Estimates, from a fitted model

For each compound: ML-estimated dielectric constant; ML-estimated bandgap [electron-volts]
La2MgGeO6: 22.4 5.02
PrBiO3: 33.0 2.70
ErAlW2O9: 15.1 3.92
YbReTaO6: 28.0 1.51
Sr2SmTaO6: 26.9 4.44
Bi2Cs3S6: 14.7 1.52
La2Hf2SiSe9: 18.0 1.47
DyCdI3Br2: 7.7 3.40
Ba3YTa3O12: 30.4 4.26
Ge3Dy2Se9: 12.1 1.66
TbZrTaO6: 26.6 4.30
Ag2BiI4Br: 13.3 1.83
Pbcn DyTiNbO6: 25.8 3.56
V0.025Ti0.225Zr0.25Hf0.25Sn0.25O2: 28.4 3.45
CdPd0.75Ge0.25F6: 6.1 3.07
Li2CaV4O12: 8.9 2.84